compound; symmetry; theory; formation energy [eV per atom]
MoTi4N2; R-3m; ML-r2SCAN+D4; -1.19
LaRh3Pt2; P6/mmm; ML-DFT (r2SCAN); -0.57
Li3Sr2NbO6; Fddd; ML-DFT (r2SCAN); -2.72
RbAg2BiCl6; R3; ML-r2SCAN+rVV10; -1.20